Y3PdCu2 (P4/mmm) | ML-r2SCAN | absorption cross section per unit volume of a small sphere in water from 700 to 1350 nm 6.79 μm²/μm³
Pt5TlSi (P4/mmm) | ML-r2SCAN | absorption cross section per unit volume of a small sphere in water from 700 to 1350 nm 3.71 μm²/μm³
Ti2PdPt3 (Cmmm) | ML-r2SCAN | absorption cross section per unit volume of a small sphere in water from 700 to 1350 nm 3.58 μm²/μm³
PrRu2Zn2B (Pm) | ML-r2SCAN | absorption cross section per unit volume of a small sphere in water from 700 to 1350 nm 5.74 μm²/μm³
Hf2TiNb3 (Pmmn) | ML-r2SCAN | absorption cross section per unit volume of a small sphere in water from 700 to 1350 nm 3.71 μm²/μm³
Ti8Ni3Rh (P4/mmm) | ML-r2SCAN | absorption cross section per unit volume of a small sphere in water from 700 to 1350 nm 4.14 μm²/μm³
ScIr4Ga6 (P-6m2) | ML-r2SCAN | absorption cross section per unit volume of a small sphere in water from 700 to 1350 nm 4.35 μm²/μm³
TiAl6ZnFe2Co (P-62m) | ML-r2SCAN | absorption cross section per unit volume of a small sphere in water from 700 to 1350 nm 4.23 μm²/μm³
CrNi2Ga2 (P-3m1) | ML-r2SCAN | absorption cross section per unit volume of a small sphere in water from 700 to 1350 nm 6.02 μm²/μm³
ErPdP (P-6m2) | ML-r2SCAN | absorption cross section per unit volume of a small sphere in water from 700 to 1350 nm 5.79 μm²/μm³
Fe2Ru4AlGe (R-3m) | ML-r2SCAN | absorption cross section per unit volume of a small sphere in water from 700 to 1350 nm 4.03 μm²/μm³
Nb2V2W3 (C2/m) | ML-r2SCAN | absorption cross section per unit volume of a small sphere in water from 700 to 1350 nm 4.13 μm²/μm³
BaPt3Si2 (Imma) | ML-r2SCAN | absorption cross section per unit volume of a small sphere in water from 700 to 1350 nm 7.80 μm²/μm³
Sc5InSn14Rh16 (Pmmm) | ML-r2SCAN | absorption cross section per unit volume of a small sphere in water from 700 to 1350 nm 5.42 μm²/μm³
Hf6Cu2ON (Fm-3m) | ML-r2SCAN | absorption cross section per unit volume of a small sphere in water from 700 to 1350 nm 5.00 μm²/μm³
TaMo2Ca6 (C222) | ML-r2SCAN | absorption cross section per unit volume of a small sphere in water from 700 to 1350 nm 6.75 μm²/μm³
CaSc2In18Cu4Rh4 (Pca21) | ML-r2SCAN | absorption cross section per unit volume of a small sphere in water from 700 to 1350 nm 3.85 μm²/μm³
Ca3MgNb3Se8 (R-3m) | ML-r2SCAN | absorption cross section per unit volume of a small sphere in water from 700 to 1350 nm 6.50 μm²/μm³
La2IrAgGe4 (Amm2) | ML-r2SCAN | absorption cross section per unit volume of a small sphere in water from 700 to 1350 nm 6.15 μm²/μm³
Ni3IrSb8 (P2/m) | ML-r2SCAN | absorption cross section per unit volume of a small sphere in water from 700 to 1350 nm 3.74 μm²/μm³
TaZnPd (Imma) | ML-r2SCAN | absorption cross section per unit volume of a small sphere in water from 700 to 1350 nm 4.18 μm²/μm³
Y5Al6In2GaAu9 (Aea2) | ML-r2SCAN | absorption cross section per unit volume of a small sphere in water from 700 to 1350 nm 4.88 μm²/μm³
Sr3Ni2As4 (C2/m) | ML-r2SCAN | absorption cross section per unit volume of a small sphere in water from 700 to 1350 nm 6.14 μm²/μm³
CaRh6Ir5 (Cmmm) | ML-r2SCAN | absorption cross section per unit volume of a small sphere in water from 700 to 1350 nm 1.84 μm²/μm³